Estimated by a model fitted to DFT

| Crystal | Symmetry | System | Functional | Remark | Result |
|---|---|---|---|---|---|
| aluminum nitride | - | pair made of a Na interstitial and an As-for-N substitution | estimated hybrid DFT (HSE06) | - | E_bind (As(N)^× + Na(i)^• ⇌ (As(N)–Na(i))^•, positive means attraction) 0.22 eV |
| ordered zinc-blende InGaAs2 | - | interstitial Co (Co(i)) diffusion, neutral | ML-hybrid DFT (HSE06) | - | migration barrier 0.28 eV |
| wurtzite beryllium oxide | - | pair made of a Ni interstitial and a F-for-O substitution | ML-predicted hybrid DFT (HSE06) | - | E_bind (F(O)^• + Ni(i)^× ⇌ (F(O)–Ni(i))^•, positive means attraction) 0.55 eV |
| tetragonal SrTiO3 | I4/mcm | Mo on Sr's site next to Sc on Sr's site | ML-estimated hybrid DFT (HSE06) | - | E_bind (neutral pair from neutral constituents, positive means attraction) 0.12 eV |
| α-quartz SiO2 | P3221 | I on O's site next to Sb on Si's site | estimated hybrid DFT (HSE06) | shallow levels aren't counted | (2+/+) CTL above the VBM 2.99 eV |
| zinc oxide | - | pair made of an Y-for-Zn substitution and a Sn-for-Zn substitution | estimated hybrid DFT (HSE06) | shallow levels aren't counted | (3+/2+) CTL above the VBM 1.95 eV |
| HfO2 | Pca21 | Ru migration by the interstitial mechanism, polar orthorhombic, charge +2 | ML-predicted DFT (r2SCAN) | - | migration barrier 3.21 eV |
| monoclinic zirconia | - | pair made of a C-for-O substitution and an Ag-for-Zr substitution | estimated hybrid DFT (HSE06) | - | E_bind (EF = Ev + Eg/2, positive means attraction) 4.14 eV |
| aluminum arsenide | - | diffusion of As-site C via As vacancies, +2 charge state | estimated DFT (r2SCAN) | - | migration barrier 2.37 eV |
| cubic boron nitride | - | pair made of a Ge-for-B substitution and a Cl-for-N substitution | surrogate hybrid DFT (HSE06) | shallow levels aren't counted | acceptor ionization energy (0/-) 5.5 eV |
| 4H-silicon carbide | - | pair made of a vanadium-for-C substitution and a Ge-for-Si substitution | ML-estimated hybrid DFT (HSE06) | - | E_bind (Ge(Si)^× + vanadium(C)^•• ⇌ (Ge(Si)–vanadium(C))^••, positive means attraction) 0.21 eV |
| ZrSiO4 | I41/amd | In migration by the interstitial mechanism, zircon-type, charge +3 | ML-predicted DFT (r2SCAN) | - | migration barrier 0.42 eV |
| α-alumina | R-3c, no. 167 | pair made of a vanadium interstitial and a Cl interstitial | ML-estimated hybrid DFT (HSE06) | - | E_bind (Cl(i)^• + vanadium(i)^••• ⇌ (Cl(i)–vanadium(i))^••••, positive means attraction) -0.68 eV |
| indium phosphide | - | pair made of a S-for-P substitution and a Ga-for-P substitution | ML-estimated hybrid DFT (HSE06) | - | E_bind (Ga(P)^× + S(P)^• ⇌ (Ga(P)–S(P))^•, positive means attraction) 0.18 eV |
| zinc telluride | - | pair made of a Be-for-Zn substitution and an Al-for-Zn substitution | surrogate hybrid DFT (HSE06) | - | E_bind (neutral pair from neutral constituents, positive means attraction) 0.07 eV |
| rutile tin dioxide | - | pair made of a Sr-for-Sn substitution and a Si-for-Sn substitution | ML-hybrid DFT (HSE06) | - | E_bind (Si(Sn)^× + Sr(Sn)′′ ⇌ (Si(Sn)–Sr(Sn))′′, positive means attraction) 0.54 eV |
| magnesium oxide | - | pair made of a Ni interstitial and a Na-for-Mg substitution | ML-hybrid DFT (HSE06) | - | E_bind (n-type limit, EF = Ec, positive means attraction) 0.23 eV |
| cubic yttrium oxide | - | pair made of a W-for-Y substitution and a C-for-O substitution | surrogate hybrid DFT (HSE06) | - | E_bind (EF = Ev + Eg/2, positive means attraction) 2.14 eV |
| ordered zinc-blende SiGe | - | interstitial Ag (Ag(i)) diffusion, neutral | ML-hybrid DFT (HSE06) | - | migration barrier 0.56 eV |
| bixbyite indium oxide | - | pair made of a Si-for-In substitution and a Cu-for-In substitution | ML-hybrid DFT (HSE06) | - | E_bind (EF = Ev + Eg/2, positive means attraction) 0.86 eV |
| disilicon dinitride oxide | Cmc2_1, no. 36 | pair made of a H interstitial and a Ba-for-Si substitution | estimated hybrid DFT (HSE06) | shallow levels aren't counted | (+/0) CTL above the VBM 1.31 eV |
| germanium | - | pair made of a Ni interstitial and Sn at a substitutional site | ML-estimated hybrid DFT (HSE06) | - | E_bind (Sn(Ge)^× + Ni(i)^× ⇌ (Sn(Ge)–Ni(i))^×, positive means attraction) -0.03 eV |
| IGZO | P2/m, no. 10 | pair made of a La-for-Zn substitution and a Hf-for-In substitution, atomically ordered alloy | surrogate hybrid DFT (HSE06) | - | E_bind (neutral pair from neutral constituents, positive means attraction) -0.08 eV |
| HZO | Pc, no. 7 | pair made of a F interstitial and a K-for-Zr substitution, atomically ordered alloy | ML-estimated hybrid DFT (HSE06) | - | E_bind (K(Zr)′ + F(i)′ ⇌ (K(Zr)–F(i))′′, positive means attraction) 1.39 eV |
| Co | P63/mmc | O migration by the vacancy mechanism, hcp, on Co's site, paired with a vacancy of Co | surrogate DFT (r2SCAN) | - | migration barrier 0.77 eV |
| rutile (titanium dioxide) | - | pair made of a Se-for-O substitution and an Al-for-Ti substitution | ML-hybrid DFT (HSE06) | shallow levels aren't counted | (+/-) CTL above the VBM 1.34 eV |
| Si | Fd-3m | Fe migration by the interstitial mechanism, diamond-cubic, charge +2 | ML-DFT (r2SCAN) | - | migration barrier 0.68 eV |
| gallium arsenide | - | pair made of a vanadium interstitial and a Cu-for-Ga substitution | ML-predicted hybrid DFT (HSE06) | - | E_bind (Cu(Ga)′ + vanadium(i)^•• ⇌ (Cu(Ga)–vanadium(i))^•, positive means attraction) 1.26 eV |
| rutile germanium dioxide | - | interstitial As (As(i)) diffusion, -1 charge state | ML-estimated DFT (r2SCAN) | - | migration barrier 1.11 eV |
| 2H-molybdenum disulfide | P6_3/mmc, no. 194 | pair made of a Li interstitial and a F-for-S substitution | ML-hybrid DFT (HSE06) | - | E_bind (F(S)^× + Li(i)^• ⇌ (F(S)–Li(i))^•, positive means attraction) 0.06 eV |
| monoclinic gallium oxide | - | pair made of a N interstitial and a N-for-O substitution | ML-predicted hybrid DFT (HSE06) | - | E_bind (N(O)^× + N(i)^• ⇌ (N(O)–N(i))^•, positive means attraction) 1.38 eV |
| rhombohedral yttrium oxyfluoride | - | interstitial Ar (Ar(i)) diffusion, neutral | ML-DFT (r2SCAN) | - | migration barrier 1.46 eV |